{"formula": "(0001) Hg3MoZr2 surface", "sg": "P6_3/mmc, #194", "xc": "ML-DFT (r2SCAN)", "E_ads(H) from r2SCAN [eV]": -0.58}
{"formula": "Eu2MnSi2O7", "sg": "P-421m", "case": "(110) surface", "xc": "ML-RPBE", "RPBE adsorption energy of H [eV]": -0.22}
{"formula": "(100) Ta3IrO9 surface", "sg": "C2/c, #15", "xc": "an ML model of the study of adsorption in HSE06 (starting from r2SCAN's structures)", "NH3 adsorption energy (HSE06) [eV]": -1.88}
{"formula": "(115) Ni3Pt7 surface", "sg": "Amm2, #38", "xc": "ML-DFT (r2SCAN)", "*NH3 adsorption energy ΔE from r2SCAN [eV]": -1.20}
{"formula": "(102) Ga2ZnGeN4 surface", "sg": "I-42m, #121", "xc": "an ML model of the study of adsorption in HSE06 (starting from r2SCAN's structures)", "N adsorption energy (HSE06) [eV]": 2.19}
{"formula": "(011) Ti2SrC3 surface", "sg": "Immm, #71", "xc": "ML-RPBE", "RPBE adsorption energy of N [eV]": -0.85}
{"formula": "(001) Sc4GeTe4 surface", "sg": "I4/m, #87", "xc": "ML-RPBE", "RPBE adsorption energy of Cl [eV]": -1.05}
{"formula": "(001) RuCoSn2Si2 surface", "sg": "P-4m2, #115", "xc": "ML-RPBE", "RPBE adsorption energy of N [eV]": 1.02}
{"formula": "(131) Fe2ScC2 surface", "sg": "Fddd, #70", "xc": "ML-RPBE", "ΔE_ads(CO) at the RPBE level [eV]": -1.85}
{"formula": "Pd2NiSb3", "sg": "P6322", "case": "(11-20) surface", "xc": "ML-DFT (r2SCAN)", "E_ads(H) from r2SCAN [eV]": -0.13}
{"formula": "In2Te2Se", "sg": "Imm2", "case": "(110) surface", "xc": "ML-RPBE", "ΔE_ads(CO) at the RPBE level [eV]": -0.15}
{"formula": "(11-1) TaI3 surface", "sg": "P2_1/m, #11", "xc": "ML-DFT (r2SCAN)", "*OH adsorption energy ΔE from r2SCAN [eV]": 0.34}